Neural-network predictions for known or invented materials (not simulated directly)

| Crystal | Functional | Mass density [g cm⁻³] |
|---|---|---|
| amorphous Ga$_{22}$Ge$_{13}$Te$_{65}$ | an ML model of a learned potential | 5.23 |
| amorphous Y$_{0.47}$Si$_{0.47}$La$_{0.06}$O$_{1.017}$N$_{0.479}$ | an ML model of a learned potential | 4.30 |
| amorphous La$_{0.75}$Ge$_{0.25}$O$_{1.026}$N$_{0.399}$ | an ML model of a learned potential | 5.68 |
| amorphous 48GeO$_2$·31SrO·21SiO$_2$ | an ML model of a learned potential | 3.65 |
| amorphous Si74Mg26 oxynitride with 24% N | an ML model of a learned potential | 2.61 |
| amorphous Al$_{0.66}$Si$_{0.25}$La$_{0.09}$O$_{1.393}$N$_{0.155}$ | an ML model of a learned potential | 3.22 |
| amorphous Ge$_{21}$Sb$_{48}$S$_{31}$ | an ML model of a learned potential | 4.84 |
| amorphous S56La44 oxide | an ML model of a learned potential | 4.32 |
| amorphous Si$_{11}$As$_{13}$Te$_{69}$Se$_7$ | an ML model of a learned potential | 5.07 |
| amorphous Bi$_{59}$Te$_7$Se$_{26}$S$_8$ | an ML model of a learned potential | 5.73 |
| amorphous Si-Sr-O-N (cation ratio Si:Sr = 65:35, N/(N+O) = 0.29) | an ML model of a learned potential | 3.37 |
| amorphous As oxynitride with 35% N | an ML model of a learned potential | 3.96 |
| amorphous Ge$_{12}$Sb$_9$Te$_{79}$ | an ML model of a learned potential | 5.67 |
| amorphous Ga$_{23}$Si$_{22}$Se$_{55}$ | an ML model of a learned potential | 3.92 |
| amorphous As$_{26}$Sb$_8$S$_{66}$ | an ML model of a learned potential | 3.06 |
| amorphous As$_{35}$Se$_{52}$S$_{13}$ | an ML model of a learned potential | 3.98 |
| amorphous As20Ge6Se53Si21 | an ML model of a learned potential | 3.54 |
| amorphous Ge$_{0.54}$Sc$_{0.27}$Al$_{0.19}$O$_{1.159}$N$_{0.407}$ | an ML model of a learned potential | 3.82 |
| amorphous Si$_{0.49}$Al$_{0.2}$Ta$_{0.2}$Sc$_{0.11}$O$_{1.034}$N$_{0.607}$ | an ML model of a learned potential | 4.16 |
| amorphous Ga$_8$Ge$_{17}$Te$_{37}$S$_{38}$ | an ML model of a learned potential | 4.18 |
| amorphous 63SiO$_2$·26.7Al$_2$O$_3$·10.3La$_2$O$_3$ | an ML model of a learned potential | 3.13 |
| amorphous Ti$_9$As$_{23}$Te$_{63}$Se$_5$ | an ML model of a learned potential | 5.33 |
| amorphous Sb5Te3Se92 | an ML model of a learned potential | 4.28 |
| amorphous As40Te47Se13 | an ML model of a learned potential | 5.17 |
| amorphous As65La18Ti17 oxynitride with 24% N | an ML model of a learned potential | 4.62 |
| amorphous Si$_{0.8}$Ti$_{0.2}$O$_{1.455}$N$_{0.364}$ | an ML model of a learned potential | 2.62 |
| amorphous 58.1SiO$_2$·25.6SrO·11Y$_2$O$_3$·5.2Sc$_2$O$_3$ | an ML model of a learned potential | 3.55 |
| amorphous Ge$_{21}$As$_{16}$Te$_{63}$ | an ML model of a learned potential | 5.25 |
| amorphous Ti54La25Se21 oxynitride with 26% N | an ML model of a learned potential | 5.00 |
| amorphous Si$_{0.63}$Y$_{0.32}$Sr$_{0.05}$O$_{1.534}$N$_{0.17}$ | an ML model of a learned potential | 3.46 |
| amorphous Ge14Al31Te42Ga13 | an ML model of a learned potential | 4.64 |
| amorphous Si$_9$Sb$_{32}$Te$_{59}$ | an ML model of a learned potential | 5.52 |